Estimated by a model fitted to DFT

estimated r2SCAN+rVV10 run on Nb(110) on LaPO4(001) (monazite structure) (remark: this method failed a lab check: a work of adhesion's change between two substrates) finished: work of separation = 1.18 J/m²
estimated r2SCAN+rVV10 run on monoclinic MgWO4(010)/tetragonal SnO2(100) interface finished: work of separation = 0.63 J/m²
estimated r2SCAN+rVV10 run on tetragonal Pt2Si(100)/D0a Cu3Al(100) interface finished: work of separation = 3.05 J/m²
estimated r2SCAN+rVV10 run on P-4m2 AlInAs2(100) [zincblende (110)] on Fm-3m Xe(111) finished: work of separation = 0.17 J/m²
estimated r2SCAN+rVV10 run on Fm-3m NbN(100) on Fm-3m GdSb(100) finished: work of separation = 1.78 J/m²
estimated r2SCAN+rVV10 run on P-62m TaN(10-10) on Cmc21 Ge2ON2(100) (remark: this method failed a lab check: work of separation) finished: work of separation = 3.79 J/m²
estimated r2SCAN+rVV10 run on pyrite-type PdAs2(111)/hexagonal MnTe(0001) interface (remark: this method failed a lab check: work of separation) finished: work of separation = 1.31 J/m²
estimated r2SCAN+rVV10 run on tetragonal MoSi2(001)/cubic SnF3(100) interface (remark: this method failed a lab check: work of separation) finished: work of separation = 1 J/m²